Estimates for ideal, clean interfaces

1. hexagonal MnTe(10-10) on an orthorhombic Pb3O4(110) substrate: ML-estimated r2SCAN+rVV10 interfacial work of separation 0.35 J/m²
2. fcc Ag(110) on an orthorhombic Bi2O2S(110) substrate: ML-estimated r2SCAN+rVV10 (remark: this method failed a lab check: work of separation) interfacial work of separation 0.84 J/m²
3. R-3m KErS2(0001) on Pbcn MgTe2O5(010): ML-estimated r2SCAN+rVV10 interfacial work of separation 0.43 J/m²
4. tetragonal Nb3Si(110) on a CsCl-type TbZn(110) substrate: ML-estimated r2SCAN+rVV10 interfacial work of separation 3.03 J/m²